- HfNiPdAl in No. 186: ML-DFT (r2SCAN) plasma energy ħω_p 4.4 eV
- TiNbBi2 in No. 99: ML-r²SCAN, from the Fermi surface ⟨ħω_p⟩ 4.0 eV
- Zr3Ta6Re2B20 in No. 1: ML-DFT (r2SCAN) plasma energy ħω_p 4.2 eV
- Sr2Ti2O5 in No. 123: ML-r²SCAN+U plasma energy ħω_p 1.6 eV